Estimates, from a fitted model

# ML-estimated E_g [electron volts]; ML-estimated thermal conductivity [W/(m K)]; ML-estimated mean atomic volume [Å³ per atom]; ML-estimated melting point [K]; ML-estimated highest phonon frequency [cm⁻¹]
Tb2BrN3O: 2.78 3.0 16.87 1473 1331
Zn3.93GaTi1.07S7: 2.17 2.1 19.79 1502 415
ZnGeO3 (zinc metagermanate) (R-3): 4.80 7.5 10.01 1631 705
Rb3Bi2Br8.96Cl0.04: 2.55 0.27 37.3 851 195
Cu0.62Ga1.9S2.38: 2.32 3.7 19.91 1348 367
P212121 Na2CdGe3S8: 2.95 1.1 23.8 879 442
P-1 KNa3PbO4: 2.35 1.9 16.56 1046 579
Nd2TiAl4Sn3O17: 3.94 2.6 11.53 1840 849
P4/nbm Na0.5Li1.5PbP4O12: 5.12 1.5 12.47 1017 1209
SrCu2SnTe4: 0.79 0.9 29.4 1023 195
Al4Sn3: 0.59 5.6 24.2 660 300
K2PtRh2O6: 1.48 5.2 13.76 1459 624
Pna21 Zn0.3Co0.7GeN2: 2.30 11 11.38 1563 813
R-3 Co0.4Fe0.6TiO3: 1.55 2.9 10.51 1624 718
RbPPbSe4: 1.90 0.55 30.2 854 443
Si1.9Ge0.1Te3: 1.63 1.7 32.0 733 550